# Properties predicted by machine learning for possibly hypothetical materials (not calculations)

Calculations on a F self-interstitial in Mg₂HF₃ (space group #38) (at the allowed chemical potentials that minimize its formation energy) with ML-r²SCAN with HSE06 band edges (remark: further charges may be stable) yield a formation energy at the VBM for charge state +1 of 1.4 eV.
With ML-r²SCAN with HSE06 band edges, we obtain for Ca on K's site in KO (space group P63/mmc) (in the growth that favours it most) (remark: further charges may be stable) a formation energy at the VBM for charge state +1 of -1.2 eV.
With ML-r²SCAN+rVV10 with HSE06 band edges, we obtain for H at an interstitial site in cadmium diphosphide (space group #98) (at the allowed chemical potentials that minimize its formation energy) (remark: further charges may be stable) a formation energy at the VBM for charge state +1 of 0.5 eV.
With ML-r²SCAN with HSE06 band edges, we obtain for H at an interstitial site in Ca₃ZrSi₂O₉ (space group #14) (at the allowed chemical potentials that minimize its formation energy) (remark: further charges may be stable) a formation energy at the VBM for charge state +1 of -2.1 eV.
Calculations on O on N's site in La5O2NSe4 (space group C2/m) (in the growth that favours it most) with ML-r²SCAN with HSE06 band edges (remark: further charges may be stable) yield a formation energy at the VBM for charge state +1 of -2.0 eV.
With ML-r²SCAN+rVV10 with HSE06 band edges, we obtain for H at an interstitial site in InSbSe (space group #8) (at the allowed chemical potentials that minimize its formation energy) (remark: further charges may be stable) a formation energy at the VBM for charge state +1 of 0.8 eV.
Calculations on a vacancy on the P sublattice in ZnSiAsP (space group #9) (at the allowed chemical potentials that minimize its formation energy) with ML-r²SCAN with HSE06 band edges (remark: further charges may be stable) yield a formation energy at the VBM for charge state +1 of 1.8 eV.
Calculations on Ti incorporated on the Ta sublattice in Ca₄Ta₂O₉ (space group #176) (at the allowed chemical potentials that minimize its formation energy) with ML-r²SCAN with HSE06 band edges (remark: further charges may be stable) yield a formation energy at the VBM for charge state +1 of 0.5 eV.
Calculations on interstitial H in Si (space group Fd-3m) (in the growth that favours it most) with ML-r²SCAN with HSE06 band edges (remark: further charges may be stable) yield a formation energy at the VBM for charge state +1 of 1.5 eV.
Calculations on Te on Sb's site in Y3Cu3Sb4 (space group I-43d) (in the growth that favours it most) with ML-r²SCAN with HSE06 band edges (remark: further charges may be stable) yield a formation energy at the VBM for charge state +1 of 0.5 eV.
Calculations on Sn on Ga's site in Zn3InGaO6 (space group R3m) (in the growth that favours it most) with ML-r²SCAN with HSE06 band edges (remark: further charges may be stable) yield a formation energy at the VBM for charge state +1 of -2.3 eV.
Calculations on Cl incorporated on the S sublattice in chalcopyrite CuBS₂ (at the allowed chemical potentials that minimize its formation energy) with ML-r²SCAN with HSE06 band edges (remark: further charges may be stable) yield a formation energy at the VBM for charge state +1 of 0.8 eV.